intermetallic Ag3Rh2Zn4 (space group C2/m, #12)
functional: ML-DFT-r2SCAN
elastic shear modulus: 42.0 GPa

MgInSi2Te6 (space group R3)
functional: ML-r²SCAN+rVV10
elastic shear modulus: 12.5 GPa

magnesium indium tin antimonide MgIn2SnSb4 (space group I-42m, #121)
functional: ML-r²SCAN+rVV10
elastic shear modulus: 19.5 GPa

intermetallic Sc3FeIr4 (space group P4/mmm, #123)
functional: ML-DFT-r2SCAN
elastic shear modulus: 86 GPa